# Surrogate-model predictions for materials that may not exist

Q: What does ML-r2SCAN+rVV10 give for P42/nmc ZrO2(001) on P-6m2 InSe(0001) (remark: this method failed a lab check)?
A: The work of separation is 0.27 J/m².

Task: estimate the ML-r2SCAN meta-GGA result for the Li$_{3}$BaGe$_{2}$(40-1) surface [C2/m].
Answer: work function 2.56 eV

Task: estimate the ML-r2SCAN+rVV10 result for glassy Si$_{31}$N$_{69}$ (at.%, 2.738 g/cm3) (remark: a learned potential made the glass).
Answer: Young's modulus 230 GPa

Q: What does ML-r2SCAN+U and HSE06 give for CoO2 [P-1]?
A: The static dielectric constant is 10.8.

Q: What does ML-r2SCAN and r2SCAN+rVV10 give for C$_{17}$H$_{16}$N$_{4}$ [Pc]?
A: The electronic permittivity is 3.09.

Task: estimate the ML-r2SCAN meta-GGA result for Cs$_{4}$RhF$_{10}$ [I4$_{1}$/a].
Answer: electronic permittivity by r2SCAN 2.68

Q: What does ML-HSE06 hybrid DFT give for MgBe$_{13}$Te$_{14}$ [P3]?
A: The estimated band gap is 2.74 eV.

Task: estimate the ML-r2SCAN+rVV10 result for monolayer PtSe2 on Zn(0001).
Answer: unrelaxed work of separation 0.57 J/m²

Q: What does ML-r2SCAN meta-GGA give for Tb2Rh3Ge5 [Ibam]?
A: The plasma frequency is 2.67 eV.

Task: estimate the ML-r2SCAN meta-GGA result for URh6Sn [P4/mmm].
Answer: formation energy -0.51 eV/atom

Task: estimate the ML-r2SCAN and r2SCAN+rVV10 result for Ca4NdBN4Cl2 [R-3m].
Answer: electronic permittivity 4.21

Q: What does ML-r2SCAN meta-GGA give for Mg6PdO8 [Fm-3m] (at 300 K)?
A: The isotopically pure lattice thermal conductivity is 17.6 W/(m K).

Q: What does ML-r2SCAN meta-GGA give for the CaPbAc$_{2}$O$_{6}$(011) surface [P2$_{1}$/c]?
A: The ionization potential is 4.36 eV.

Q: What does ML-r2SCAN with hybrid band edges give for the amorphous Zr$_{0.9}$Si$_{0.1}$O$_{2}$–WS$_{2}$ monolayer interface (remark: a learned potential made the glass; this method failed a lab check)?
A: The electron barrier is 1.46 eV.

Task: estimate the ML model of a dielectric-dependent hybrid + SOC result for the β-AlGaO$_{3}$/β-Ga$_{2}$O$_{3}$ heterojunction (substrate: β-AlIn$_{0.25}$Ga$_{0.75}$O$_{3}$(001)) (remark: this method failed a lab check).
Answer: hole barrier from the first layer into the second -0.10 eV

Task: estimate the ML-r2SCAN meta-GGA result for NiTa4N3 [P63/mmc].
Answer: bulk modulus 303 GPa

Q: What does ML-HSE06 hybrid DFT give for sodium at the zinc position (Na$_\text{Zn}$) in BaZn$_{2}$(PO$_{4}$)$_{2}$ [P2$_{1}$/c] (remark: further charges may be stable)?
A: The transition level above valence band (0/-1) is 0.81 eV.

Q: What does ML-r2SCAN, quasi-harmonic to first order give for C12H16O2 [P-1]?
A: The mean linear thermal expansion at 300 K by r2SCAN is 25.4 10⁻⁶/K.

Q: What does ML-r2SCAN meta-GGA give for La$_{11}$Ga$_{9}$Ag$_{5}$Sn$_{6}$Pd$_{2}$ [I4/mmm]?
A: The plasma frequency is 2.01 eV.

Q: What does ML-r2SCAN+rVV10 give for Cs$_{2}$SiTe$_{2}$S [C2/m]?
A: The shear modulus is 5.0 GPa.

Task: estimate the ML-RPBE result for the Rh$_{5}$In$_{4}$Bi(001) surface [P2/m].
Answer: adsorption energy of N by RPBE 1.23 eV

Task: estimate the ML-r2SCAN meta-GGA result for a dilute Cr solute in Ag [Fm-3m].
Answer: heat of solution from its element 0.70 eV

Q: What does ML-r2SCAN meta-GGA give for AgSbTe2 [R-3m]?
A: The plasma frequency is 2.38 eV.

Task: estimate the ML-r2SCAN meta-GGA result for Zr$_{3}$Ti$_{4}$Bi$_{2}$ [C2/m].
Answer: plasma frequency 1.54 eV

Q: What does ML-r2SCAN meta-GGA give for glassy (ZrO$_{2}$)$_{0.56}$(ZnO)$_{0.44}$ (remark: a learned potential made the glass)?
A: The static dielectric constant is 20.5.

Task: estimate the ML-r2SCAN, quasi-harmonic to first order result for Zr3MnAl4N5 [R-3].
Answer: mean linear thermal expansion at 300 K by r2SCAN 7.8 10⁻⁶/K

Q: What does ML-r2SCAN+rVV10 give for rhombohedral RbYS$_{2}$(10-14) on a tetragonal BaTe$_{3}$(100) substrate (remark: this method failed a lab check)?
A: The work of separation is 0.35 J/m².

Q: What does ML-r2SCAN meta-GGA give for Y8Al5ZnGa15Sn3 [P21/m]?
A: The estimated band gap is 0.00 eV.

Q: What does ML-r2SCAN meta-GGA give for SrGe2InCr [Imm2]?
A: The shear modulus is 29.8 GPa.

Task: estimate the ML-r2SCAN+rVV10 result for Fm-3m ThSe(100) on R-3 MgTiO3(0001) (remark: this method failed a lab check).
Answer: work of separation 1.25 J/m²

Q: What does ML-r2SCAN meta-GGA give for K$_{4}$Rb$_{6}$Li$_{2}$Ag$_{3}$F$_{20}$ [Cm]?
A: The shear modulus is 14.9 GPa.

Q: What does ML-r2SCAN+rVV10 with HSE06 band edges give for Cr(110) on LiTaO3(11−20) (lithium niobate structure)?
A: The electron barrier is 0.98 eV.